Machine-learning estimates, not calculations

{"compound": "Cmcm Pd3Te2(110) on C2/m Ni3Sn4(100)", "method": "ML-predicted r2SCAN+rVV10", "ideal work of separation [J/m^2]": 2.5}
{"compound": "P6/mmm TaB2(0001) on I4122 CdAs2(100)", "method": "ML-predicted r2SCAN+rVV10", "remark": "this method failed a lab check: work of separation", "ideal work of separation [J/m^2]": 2.5}
{"compound": "P63/mmc Ta2GaC(0001) on Fm-3m Rh(111)", "method": "ML-predicted r2SCAN+rVV10", "ideal work of separation [J/m^2]": 6.3}
{"compound": "P6/mmm ZrB2(10-11) on F-43m Li2AgSb(100)", "method": "ML-predicted r2SCAN+rVV10", "remark": "this method failed a lab check: work of separation", "ideal work of separation [J/m^2]": 2.2}
{"compound": "zinc-blende AlSb(110) on top of monoclinic Zn₂V₂O₇(110)", "method": "ML-predicted r2SCAN+rVV10", "ideal work of separation [J/m^2]": 1}
{"compound": "cubic RuAl(110) on top of hexagonal LiO(112̄0)", "method": "ML-predicted r2SCAN+rVV10", "remark": "this method failed a lab check: work of separation", "ideal work of separation [J/m^2]": 4.8}
{"compound": "orthorhombic TiSi(110) on top of monoclinic MgGeO₃(111̄)", "method": "ML-predicted r2SCAN+rVV10", "remark": "this method failed a lab check: work of separation", "ideal work of separation [J/m^2]": 1.7}
{"compound": "P63/mmc InGaO3(0001) on Ibam SiS2(100)", "method": "ML-predicted r2SCAN+rVV10", "ideal work of separation [J/m^2]": 0.2}